Machine-learning estimates, not calculations

Titanium substituting for hafnium beside a B_Hf substitution in HfO2 (Pca21) was studied in ML-predicted HSE06, where its binding energy evaluated at mid-gap equals 0.41 eV.